Within ML-r2SCAN, KLi₃Ti₂F₁₂ (R3̄c) is found to have a bulk elastic modulus of 34.4 GPa.
Within ML-r2SCAN+rVV10, C13H14N2O3 (P-1) is found to have a mh* of 9.0 m_e.
HfBeIn (P6₃/mmc) was studied in ML-r2SCAN+rVV10, where its predicted bandgap equals 0.00 eV.
Within ML-r2SCAN, Ni₂P₂O₇ (P1̄) is found to have a mean linear CTE at room temperature of 9.0 10⁻⁶/K.
The (210) surface of Mg4ZnS5 (I-4) was studied in ML-r2SCAN+rVV10, where its ionisation energy equals 6.60 eV.
the Nb₂GaAlGeSi(110) surface (P4mm) was studied in ML-r2SCAN, where its E_vac − EF equals 4.02 eV.
Within ML-r2SCAN and r2SCAN+rVV10, Na₂Ga₂Te₃Se (C2) is found to have a static dielectric constant κ of 9.2.
Within ML-r2SCAN+rVV10, P2₁/c ZrO₂(111) grown on I4̄2m Cu₂WS₄(001) (remark: this method failed a lab check) is found to have a separation work of 0.38 J/m².